Surrogate-model predictions

monoclinic HfO2 (P21/c, No. 14), Be_i-Al_Hf / estimated HSE06 (remark: shallow levels aren't counted) / E(+2/+1) - E_VBM 0.16 eV
zinc blende Si0.5Ge0.5, Pd_Si-Be_Si, modeled as an ordered alloy / ML-HSE06 (remark: shallow levels aren't counted) / E(−1/−2) - E_VBM 0.61 eV